Values estimated by a neural network for real and hypothetical materials.

Within ML-r2SCAN+rVV10, non-crystalline ZnO-ZrO2-GeO2 (molar ratio 52:29:19) (remark: a learned potential made the glass) is found to have a formation energy per atom of -2.33 eV/atom.